Source of all values: a machine-learned model estimating the named method's output, not calculations or measurements. Some random noise has been added.

The entry for a Cd_In-Ag_i pair in zinc-blende indium phosphide (F-43m, No. 216) records the ML-estimated HSE06 hybrid DFT binding energy E_b (energy cost of separating the pair) for neutral pair from neutral constituents as 1.65 eV.
In this work, the pair stabilization energy (energy saved by combining two neutral defects into a neutral complex) for the Au_W substitutional defect and a vacancy left by a missing S atom on neighbouring sites in WS2 monolayer at the ML-estimated HSE06 hybrid DFT level is 1.9 eV.
Density functional theory with ML-estimated r2SCAN meta-GGA puts the interfacial work of separation for Au(001) on ReB2(10-10) with 4.6e14 C atoms per square centimetre between them (remark: not checked against measurements) at 2.0 J/m^2.
Method: ML-estimated HSE06 hybrid DFT; property: binding energy of the complex for neutral defects (> 0 is attractive); structure: Cu on Hf's site next to Mn on Si's site in HfSiO4 (I41/amd); value: 2.1 eV.
Density functional theory with ML-estimated HSE06 hybrid DFT puts the binding energy of the complex (positive means attraction) for neutral defects for substitutional Nb on the Ge site next to substitutional Sc on the Ge site (NbGe–ScGe) in zinc blende Si₀.₅Ge₀.₅ (an ordered alloy) at 1.7 eV.
The table lists the ML-estimated r2SCAN meta-GGA relaxed separation work (lower of the values for leaving the impurity on the film or on the substrate) for CuPd(110) on bixbyite-type In2O3(110) with 4.1 atoms of Cl per square nanometre between them (remark: not checked against measurements) as 0.0 J/m^2.
The short answer is that the ML-estimated r2SCAN meta-GGA segregation energy (best interface site versus semiconductor bulk, negative values favour pile-up) for ZrRu on Ge(111) with the B_Ge substitutional defect at the interface (remark: an idealized interface) is -0.5 eV.
Note on a substitutional C atom at the interface of Si(111) with an overlayer of ZrPt3 (relaxed from COD 1522858) (remark: an idealized interface): interface segregation energy with ML-estimated r2SCAN meta-GGA is -0.4 eV.
The complex binding energy (neutral pair from neutral constituents, energy released on pairing) for interstitial fluorine next to interstitial molybdenum in alpha-GaN, according to ML-estimated HSE06 hybrid DFT, is 3.6 eV.
For the relaxed separation work for the In(101)-on-baddeleyite-type ZrO2(111) interface carrying Mg at an areal density of 10.8 nm^-2 (remark: this method failed a lab check: a work of adhesion's change between two substrates), the ML-estimated r2SCAN+rVV10 value is 1.04 J/m^2.
With the ML-estimated r2SCAN+rVV10 functional, the relaxed work of separation (cost per unit area of detaching the film, with the impurity on the more favourable face) for a film of Ta(110) on tetragonal zirconia-type HfO2(101) with C impurities at 4.5e14 cm⁻² at the interface (remark: this method failed a lab check: a work of adhesion's change between two substrates) works out to about 2.1 J/m^2.
